Surrogate-model predictions for possibly hypothetical materials (not simulated directly)

We ran ML-r²SCAN on LiTh2(SbO4)3 (P213, #198) and found that its formation enthalpy is -2.43 eV per atom. We ran ML-r2SCAN+rVV10 on Th4MoSe3 (Pm-3m, #221) and found that its formation enthalpy is -1.26 eV per atom.